Estimates, from a fitted model

# ML-estimated high-frequency dielectric constant; ML-estimated thermal conductivity k [W/mK]; ML-estimated melting point [K]; ML-estimated volume per atom [Å³ per atom]
Cu3Pd0.02N0.92As0.08, 10, 3.86, 1271, 13.6
AgBi2CsI8, 6.4, 0.217, 691, 42
Ti3N4, 13, 7.1, 2238, 9.6
Li0.6Si1.7Sn0.3As2, 10, 5.2, 1064, 22
AsCa7O12 (#8), 3.1, 2.93, 1817, 13.7
Mg4O12RbSb3, 3.1, 3.61, 1847, 12.4
CuF5Ga, 2.2, 3.26, 1031, 11.7
Br3N, 4.7, 1.33, 249, 30
CaFe3O12Ti4, 6.0, 2.42, 1791, 10.4
EuTe0.95S0.05, 6.7, 2.04, 1878, 35
Cl3IRb4, 2.3, 1.80, 948, 40
As2S6Sn, 7.0, 2.24, 734, 24
BaP2Si, 8, 4.03, 1687, 25
K2CoSe2, 3.9, 1.54, 1067, 29
AgGaS4Sn, 5.8, 0.90, 1053, 23
MnSb2Zn2, 16, 5.9, 968, 23
AlSe, 6.3, 14.3, 1375, 24
Mg0.85Co0.15O (#225), 3.2, 8.9, 2287, 9.5
ZrCuSe3, 11, 1.32, 1304, 23
AsF3, 2.3, 1.29, 299, 16.5
F12SYb2, 1.9, 1.36, 695, 14.1
Mg0.06Co0.94O, 5.1, 7.9, 1840, 9.7
Sn0.93In0.07O2, 4.0, 43.8, 2023, 11.9
Ca2GaN4P, 4.7, 5.2, 1893, 12.2
Ba0.7Ni0.3O, 4.1, 1.55, 1797, 17.5
DySbO4, 3.8, 5.6, 2059, 12.7
Zn7BiO12 (Cm), 4.6, 4.51, 1369, 11.6
CdCl5Na3, 2.5, 1.20, 797, 24
K2CuCl3.5I0.5H4O2, 2.7, 0.94, 561, 17.7
Ho2O0.9S2.1, 5.6, 2.41, 1959, 19.4
GaS10Sb2Tl7, 7.5, 0.379, 736, 27
Co5O12Y3, 5.3, 7.7, 2038, 10.8